These calculated values have been blurred a little, so none is exact.

The value we adopt for the approximate r2SCAN binding energy between a solute atom and a vacancy (positive if favourable) of Cu migration by the vacancy mechanism in Ru (P63/mmc, hcp, on Ru's site, paired with a vacancy of Ru) is 0.21 eV.
We consider S-vacancy-assisted migration of S-site Se in tungsten(IV) sulfide (WS$_{2}$) (P6$_{3}$/mmc, #194, bulk 2H, neutral) (remark: At the highest saddle the closed shell isn't the lowest electronic state; If the spin changes on the way, to 2 unpaired electrons, the barrier in r2SCAN could be as low as 3.18 eV; If the spin changes on the way, to 2 unpaired electrons, the barrier in HSE06 could be as low as 3.23 eV), for which the approximate HSE06 energy at the top of the highest solute-atom jump is about 2.66 eV.
Going by approximate HSE06, the binding energy of the complex (neutral defects, positive if bound) for the Mg$_{Ti}$-F$_{O}$ associate in anatase titanium(IV) oxide should be 3.0 eV.
Approximate r2SCAN | Hf-doped hcp-Co at 600 K | minimum segregation energy | about -0.7 eV
Modelling Al substituting for Ge or Si at the interface between Si$_{0.5}$Ge$_{0.5}$ and the Ge(001) substrate (1.55×10¹⁴ per cm²) (remark: the alloy is an ordered stand-in) with approximate r2SCAN, one finds that the interfacial segregation energy relative to bulk Si$_{0.5}$Ge$_{0.5}$ is -0.27 eV.
If you need the binding energy of the complex (neutral defects, positive if bound) for the Va$_{O}$-Va$_{Ge}$ associate in hexagonal germanium(IV) oxide (remark: the host may rearrange around v_Ge–v_O(0); v_Ge–v_O(0) may not be converged; v_Ge–v_O can rearrange into a lower defect; v_Ge can rearrange into a lower defect), approximate HSE06 gives 3.95 eV.
Density functional theory with approximate r2SCAN puts the energy change on moving the impurity from bulk germanium to the interface for P_Ge or P_Si at the Ge/Si$_{0.25}$Ge$_{0.75}$(001) heterointerface (0.79×10¹⁴ per cm²) (remark: the alloy is an ordered stand-in) at about -0.03 eV.
Evaluating the interfacial segregation energy relative to bulk GaN for interfacial Be occupying Al or Ga lattice sites in the AlN/GaN(0001) heterostructure (2.85×10¹⁴ per cm²) with approximate HSE06 gives about -0.05 eV.
For Ag interstitial migration in cadmium(II) telluride (CdTe) (+1 charge state), we find the approximate HSE06 migration barrier for 3D percolation to be about 0.78 eV.
Approximate HSE06 + SOC | In0.375Al0.625P/In0.0625Ga0.9375As on GaAs0.375P0.625(001) | hole barrier from In$_{0.375}$Al$_{0.625}$P into In$_{0.0625}$Ga$_{0.9375}$As | -0.88 eV
Density functional theory with approximate HSE06 (VASP, on a learned potential's structure, coarse mesh) puts the segregation energy per point defect for Σ9(114) Mo GB + S_Mo (loose site) at -1.47 eV.
For the binding energy of the complex (neutral defects, positive if bound) for the Va$_{Al}$-Si$_{Al}$ associate in aluminium arsenide (AlAs) (remark: Si_Al–v_Al can rearrange into a lower defect; v_Al can rearrange into a lower defect), the approximate HSE06 value is about 2.22 eV.
Within the approximate r2SCAN (VASP, relaxed) approximation, the change in electron Schottky barrier height for a-Ti$_{0.50}$Si$_{0.50}$/Si interface model 1 with B_Si in plane 5 (site 4, 4 Si in the first shell) takes the value 0.92 eV.
In the approximate r2SCAN+rVV10 with HSE06 band edges description of a HfNCl/ZrNI van der Waals heterostructure, the electron barrier from ZrNI into HfNCl is 0.46 eV.
